ML estimates for real and hypothetical materials

[ML-r²SCAN] AuBa2Tl3 [No. 25]: elastic stiffness C12 = 24 GPa
[ML-r²SCAN] Sr2Ca2Zr2N [I41/amd], neutral N vacancy: total magnetic moment change ΔM upon vacancy formation = 0.006 Bohr magnetons
[ML-r2SCAN+rVV10] Rb2Ta2S6 [Immm]: estimated derivative of the band gap with respect to ln V = 2.47 eV
[ML-r2SCAN+rVV10] P2Se2TeTlY6 [No. 11]: reflectance at 650 nm = 30.3 %
[ML-r2SCAN+rVV10] Co2GaRh3S8 [No. 160]: magnetisation μ0M = 0.003 T
[ML-r²SCAN] CuGa2La2Pd3 [No. 156]: reflectivity at the dip = 37.3 %
[ML-r²SCAN] NiPd3Zn12 [No. 123]: bandwidth of hyperbolic dispersion = 0.000 eV
[ML-r²SCAN] Al3Zn [No. 65]: binding energy per atom relative to free atoms (SOC included) = 3.04 eV atom⁻¹
[ML-r2SCAN shifted to the HSE06 gap] Hf2Li6O7 [No. 2]: direct-transition absorption onset at α = 10 × 10⁴ cm⁻¹ = 6.85 eV
[ML-r2SCAN+rVV10 shifted to the HSE06 gap] GaLaSe2 [No. 11]: refractive-index anisotropy at 589 nm = 0.69
[ML-r2SCAN+U] MgCr(PO4)2 [C2/m]: inverse volume compressibility = 83 GPa
[ML-HSE] CsF5Na [No. 4]: refractive index (RI) = 1.509
[ML-r²SCAN] Cu2Mo5Ti5Zn4 [No. 115]: elastic stiffness C44 = 68.1 GPa
[ML-r2SCAN+rVV10] InGa2Sb3 [Cc]: speed of longitudinal sound waves = 4.06 km/s
[ML-r²SCAN] MnNi14Sb [No. 123]: atomic volume = 11.3 Å^3/atom
[ML-r²SCAN] K2SiO3 [P63/mcm]: speed of longitudinal sound waves = 6.17 km/s